{"compound": "Ni3VIn", "space_group": "Cmcm", "method": "ML-r2SCAN", "spin polarisation of current [%]": 10}
{"compound": "LaCo2AsO", "space_group": "Cmcm", "method": "ML-r2SCAN", "daylight through a 10 nm film [%]": 36.0}
{"compound": "rhombohedral ScCl3 (0001)/trigonal CaMg2As2 (0001) heterojunction", "method": "ML-r²SCAN+rVV10 with HSE06 band edges", "conduction offset (film less substrate) [eV]": -1.29}
{"compound": "BaHf2Mg18In6Ga2", "space_group": "P-3m1", "method": "ML-r2SCAN", "elastic constant (C13) [GPa]": 26}
{"compound": "Ni3Cr2O8", "space_group": "C2221", "method": "ML-r²SCAN+U shifted to the HSE06 gap", "estimated onset above band gap [eV]": 0.107}
{"compound": "Mg0.375Cd0.1875Zn0.4375O/AlGaN (Al fraction 0.0625) heterojunction (substrate: GaN(0001))", "method": "ML-HSE06+SOC", "estimated second layer's gap [eV]": 3.16}
{"compound": "TaCu4", "space_group": "I4/m", "method": "ML-r2SCAN", "resistivity times mean free path [×10⁻¹⁶ Ω m²]": 13.8}
{"compound": "a-Si26.5Al7.8B4.7O39.7N21.4", "method": "ML-r²SCAN with HSE06's shift", "remark": "a learned potential made the glass; this method failed a lab check", "refractive index at 633 nm": 1.691}
{"compound": "LiSnN", "space_group": "P63mc", "method": "ML-r²SCAN+rVV10", "density [g/cm³]": 5.44}
{"compound": "Ni6ZnAl8", "space_group": "R-3", "method": "ML-r2SCAN", "transverse sound speed [km/s]": 4.19}
{"compound": "Cs2K3Ag3As4O10", "space_group": "Ima2", "method": "ML-r2SCAN", "hole mass (along c) [m_e]": 1.71}
{"compound": "Ag3BS3", "space_group": "C2/c", "method": "ML-r2SCAN", "estimated band gap with spin-orbit coupling [eV]": 1.33}